Rough figures, taken from calculations and perturbed at random.

Q: What is the approximate r2SCAN interface segregation energy with respect to a bulk-like site in Si0.75Ge0.25 for F (interstitial) at the boundary between the Si0.75Ge0.25 layer and the underlying Si(001) (0.84×10¹⁴ atoms/cm²) (remark: the alloy is an ordered stand-in)? A: about -0.03 eV.
The approximate r2SCAN data give the interfacial segregation energy (Ge bulk reference) for Ge on (001)-oriented Si0.25Ge0.75 with Pb occupying Ge or Si lattice sites at the interface (1.59×10¹⁴ atoms/cm²) (remark: the alloy is an ordered stand-in) as about -0.01 eV.
Going by approximate HSE06, the interfacial segregation energy (Ge bulk reference) for GaAs on Ge(110) with In incorporated on Ge sites at the interface (1.46×10¹⁴ atoms/cm²) should be about -0.2 eV.
The approximate r2SCAN result for the interfacial segregation energy (Si bulk reference) of Li as an interstitial at the interface of Si0.75Ge0.25 on Si(001) (1.69×10¹⁴ per cm²) (remark: the alloy is an ordered stand-in) is about 0.0 eV.
The predicted interface segregation energy with respect to a bulk-like site in Al0.5Ga0.5As for indium substituted for aluminum or gallium at the interface between Al0.5Ga0.5As and the GaAs(001) substrate (0.78×10¹⁴ atoms/cm²), using approximate r2SCAN, is 0.00 eV.
If approximate r2SCAN is used for zinc substituted for aluminum or gallium at the interface between Al0.25Ga0.75As and the GaAs(001) substrate (0.78×10¹⁴ atoms/cm²), the resulting interface segregation energy with respect to a bulk-like site in Al0.25Ga0.75As is about -0.05 eV.
Based on approximate r2SCAN, the interface segregation energy with respect to a bulk-like site in Si0.5Ge0.5 for Be in place of Ge or Si at the interface of Si0.5Ge0.5 on Si(001) (1.69×10¹⁴ per cm²) (remark: the alloy is an ordered stand-in) is estimated at about 0.1 eV.
With approximate r2SCAN, the interface segregation energy with respect to a bulk-like site in Si0.5Ge0.5 for an interfacial N_Ge or N_Si defect in the Si0.5Ge0.5/Si(111) heterostructure (1.95×10¹⁴ atoms/cm²) (remark: another sort of site lies lower; the alloy is an ordered stand-in) is about -0.3 eV.
The interfacial segregation energy (Si bulk reference) that approximate r2SCAN assigns to Mg in place of Ge or Si at the interface of Ge on Si(001) (1.69×10¹⁴ per cm²) is -0.98 eV.
The value we adopt for the approximate r2SCAN interfacial segregation energy (Si bulk reference) of an interfacial Sb_Ge or Sb_Si defect in the Si0.5Ge0.5/Si(001) heterostructure (1.69×10¹⁴ atoms/cm²) (remark: the alloy is an ordered stand-in) is 0.0 eV.
Within approximate r2SCAN, the interfacial segregation energy (Ge bulk reference) for Ge on (001)-oriented Si0.25Ge0.75 with Sb occupying Ge or Si lattice sites at the interface (0.79×10¹⁴ atoms/cm²) (remark: the alloy is an ordered stand-in) comes to 0.1 eV.
In the approximate r2SCAN description of interstitial Cu at the In0.25Ga0.75As/GaAs(001) interface (1.56×10¹⁴ atoms/cm²), the interface segregation energy with respect to a bulk-like site in GaAs is 0.0 eV.
For the Ge/Si(110) heterojunction with Li incorporated interstitially at the interface (0.8×10¹⁴ atoms/cm²), the approximate r2SCAN interfacial segregation energy (Si bulk reference) is -0.11 eV.
Evaluating the interface segregation energy with respect to a bulk-like site in AlN for Bi substituting for N at the AlN/GaN(0001) heterointerface (0.71×10¹⁴ atoms/cm²) with approximate r2SCAN gives -1.77 eV.
Result for O substituting for N at the AlN/GaN(0001) heterointerface (2.85×10¹⁴ atoms/cm²), approximate r2SCAN level, interface segregation energy with respect to a bulk-like site in GaN: about 0.16 eV.
The interface segregation energy with respect to a bulk-like site in In0.5Ga0.5P obtained with approximate r2SCAN for selenium substituted for arsenic or phosphorus at the interface between In0.5Ga0.5P and the GaAs(001) substrate (1.56×10¹⁴ atoms/cm²) is 0.03 eV.
Going by approximate r2SCAN, the interfacial segregation energy (Ge bulk reference) for the Ge/Si(111) heterojunction with C on an interfacial Ge or Si site (1.95×10¹⁴ atoms/cm²) should be -0.25 eV.
